Estimates, from a fitted model

compound | ML-estimated lattice constant c [Å]
Ba₀.₃Sr₁.₇SnO₄ (space group I4/mmm) 14.35
ErTi₂W₄ (space group I4/mmm) 8.05
NaInS₁.₇Se₀.₃ (space group R3̄m) 26.45
Ti₂AlC₀.₇N₀.₃ (space group P6₃/mmc) 16.75
Ge₂.₉₉₄Sn₁.₉₉₆Pd₁.₉₁Au₃.₁ (space group P6₃/mmc) 10.11
Cs₁.₉Rb₀.₁TcF₆ (space group P3̄m1) 6.12
NaBi(MoO₄)₂ (space group I4₁/a) 13.10
Cs₂BaV₂ZnO₈ (space group P3̄m1) 8.86